ML-r²SCAN gives amorphous Ta53Sb47 oxide (remark: a learned potential made the glass) a formation energy of -2.34 eV/atom.
ML-r²SCAN gives a-Ti25Si8.3O66.7 (remark: a learned potential made the glass) a formation energy of -2.87 eV/atom.
ML-r²SCAN gives a-Si22Mg11La6.3O53.5N7.3 (remark: a learned potential made the glass) a formation energy of -2.83 eV/atom.
ML-r²SCAN gives a-Si20.7Mg11.9Y5.7O61.8 (remark: a learned potential made the glass) a formation energy of -3.07 eV/atom.
ML-r²SCAN predicts that amorphous Si62La25Al13 oxide (remark: a learned potential made the glass) has a formation energy of -3.16 eV/atom.
ML-r²SCAN gives amorphous Sb68Mg24Ta8 oxide (remark: a learned potential made the glass) a formation energy of -2.15 eV/atom.
ML-r²SCAN predicts that amorphous Sn54Sc34Y12 oxide (remark: a learned potential made the glass) has a formation energy of -2.58 eV/atom.
ML-r²SCAN predicts that a-Si19.3Ta9.8Ti2.5O68.3 (remark: a learned potential made the glass) has a formation energy of -2.94 eV/atom.
ML-r²SCAN+D3 gives a-GeSiSeS (atomic ratio Ge:Si:Se:S = 22:19:34:25) (remark: a learned potential made the glass) a formation energy of -0.34 eV/atom.
ML-r²SCAN gives a-La23Ti10Si4.1O62.8 (remark: a learned potential made the glass) a formation energy of -3.42 eV/atom.
ML-r²SCAN predicts that a-Al31.7Si6.9O61.4 (remark: a learned potential made the glass) has a formation energy of -3.08 eV/atom.
ML-r²SCAN gives a-Si33La2.5O54.2N10.3 (remark: a learned potential made the glass) a formation energy of -2.61 eV/atom.